Predictions of a model fitted to DFT for possibly hypothetical materials:

| formula | method | remark | static dielectric constant |
|---|---|---|---|
| amorphous Ta–Al–Hf–O (19.5 at.% Ta, 7.8 at.% Al, 4.1 at.% Hf and 68.6 at.% O) | ML-r²SCAN | a learned potential made the glass | 15.1 |